At the ML-r2SCAN+rVV10 with HSE06 band edges level, P63/mmc Ti3Al(10-10) on P42/mnm TiO2(101) (remark: this method failed a lab check) shows an electron barrier of 0.52 eV.